Learned estimates of DFT results for possibly hypothetical materials (not simulated directly)

When PtZn₃ [Pm3̄n, cubic] is calculated with ML-DFT (r2SCAN), the small-sphere absorption in water over the 400–700 nm range is 16 μm²/μm³.
When BiLi₂Si [R3̄m, rhombohedral] is calculated with ML-DFT (r2SCAN), the small-sphere absorption in water over the 400–700 nm range is 20 μm²/μm³.
When AsMgPd₆ [P4/mmm, tetragonal] is calculated with ML-DFT (r2SCAN), the small-sphere absorption in water over the 400–700 nm range is 13 μm²/μm³.
We ran ML-DFT (r2SCAN) on Pd2NiCu [P-3m1] and found that its small-sphere absorption in water over the 400–700 nm range is 18 μm²/μm³.
When Ge₃Si₄SnY₄ [P4mm, tetragonal] is calculated with ML-DFT (r2SCAN), the small-sphere absorption in water over the 400–700 nm range is 14 μm²/μm³.
When NiSbTi [F4̄3m, cubic] is calculated with ML-DFT (r2SCAN), the small-sphere absorption in water over the 400–700 nm range is 7.5 μm²/μm³.
When CsLa₂Pd₁₄Pt₂ [Pm, monoclinic] is calculated with ML-DFT (r2SCAN), the small-sphere absorption in water over the 400–700 nm range is 17 μm²/μm³.
When NbW₂ [I4/mmm, tetragonal] is calculated with ML-DFT (r2SCAN), the small-sphere absorption in water over the 400–700 nm range is 11 μm²/μm³.
When Co₈Mg₃Mn₃V₂ [Pmmm, orthorhombic] is calculated with ML-DFT (r2SCAN), the small-sphere absorption in water over the 400–700 nm range is 10 μm²/μm³.
When Ca₂PdPtZr₂ [Cmmm, orthorhombic] is calculated with ML-DFT (r2SCAN), the small-sphere absorption in water over the 400–700 nm range is 24 μm²/μm³.
We ran ML-DFT (r2SCAN) on GaGeLaMg₂ [I4mm, tetragonal] and found that its small-sphere absorption in water over the 400–700 nm range is 15 μm²/μm³.
We ran ML-DFT (r2SCAN) on Au₈CaPt₄ [I4/mmm, tetragonal] and found that its small-sphere absorption in water over the 400–700 nm range is 19 μm²/μm³.
When As₄MgNi₆Sb₃Sr₂ [P3m1, trigonal] is calculated with ML-DFT (r2SCAN), the small-sphere absorption in water over the 400–700 nm range is 21 μm²/μm³.
We ran ML-DFT (r2SCAN) on ScSn₂Zr₃ [P4̄m2, tetragonal] and found that its small-sphere absorption in water over the 400–700 nm range is 16 μm²/μm³.
When MgMn₃N [Pmmm, orthorhombic] is calculated with ML-DFT (r2SCAN), the small-sphere absorption in water over the 400–700 nm range is 17 μm²/μm³.
We ran ML-DFT (r2SCAN) on Al₃IrY₂ [R3̄m, rhombohedral] and found that its small-sphere absorption in water over the 400–700 nm range is 20 μm²/μm³.
When AlSc4C2S [P-6m2] is calculated with ML-DFT (r2SCAN), the small-sphere absorption in water over the 400–700 nm range is 18 μm²/μm³.
We ran ML-DFT (r2SCAN) on ScZn2 [P6/mmm] and found that its small-sphere absorption in water over the 400–700 nm range is 23 μm²/μm³.
When Bi₃PdSb₄Se₁₆ [P6̄m2, hexagonal] is calculated with ML-r²SCAN+rVV10, the small-sphere absorption in water over the 400–700 nm range is 8.2 μm²/μm³.
We ran ML-DFT (r2SCAN) on PtNi4Pd8 [I4/mmm] and found that its small-sphere absorption in water over the 400–700 nm range is 15 μm²/μm³.
When BiCu3Au4 [Pmma] is calculated with ML-DFT (r2SCAN), the small-sphere absorption in water over the 400–700 nm range is 18 μm²/μm³.
When Ag₃Ga₄Ni [P4/mmm, tetragonal] is calculated with ML-DFT (r2SCAN), the small-sphere absorption in water over the 400–700 nm range is 13 μm²/μm³.
When NiPd₂Pt₃ [P4/mmm, tetragonal] is calculated with ML-DFT (r2SCAN), the small-sphere absorption in water over the 400–700 nm range is 13 μm²/μm³.
We ran ML-DFT (r2SCAN) on As₄CaSr [Immm, orthorhombic] and found that its small-sphere absorption in water over the 400–700 nm range is 12 μm²/μm³.
We ran ML-DFT (r2SCAN) on Ir2ScGa [I4/mmm] and found that its small-sphere absorption in water over the 400–700 nm range is 14 μm²/μm³.
We ran ML-DFT (r2SCAN) on AgAu2Ga7 [P3m1] and found that its small-sphere absorption in water over the 400–700 nm range is 8.0 μm²/μm³.
We ran ML-DFT (r2SCAN) on FeNi₂Ru [I4/mmm, tetragonal] and found that its small-sphere absorption in water over the 400–700 nm range is 8.9 μm²/μm³.
We ran ML-DFT (r2SCAN) on Ba8Ca8CuAgPt4 [Cm] and found that its small-sphere absorption in water over the 400–700 nm range is 43 μm²/μm³.
When Au₉Ca₂MgSn₂ [C222, orthorhombic] is calculated with ML-DFT (r2SCAN), the small-sphere absorption in water over the 400–700 nm range is 20 μm²/μm³.
When LaY5Cu2Ag4O6 [P-43m] is calculated with ML-DFT (r2SCAN), the small-sphere absorption in water over the 400–700 nm range is 24 μm²/μm³.
When Al₁₇CaCrPt₅Ti₁₆ [I4/mmm, tetragonal] is calculated with ML-DFT (r2SCAN), the small-sphere absorption in water over the 400–700 nm range is 15 μm²/μm³.
When BaRu₂Sr₂ [P3̄m1, trigonal] is calculated with ML-DFT (r2SCAN), the small-sphere absorption in water over the 400–700 nm range is 20 μm²/μm³.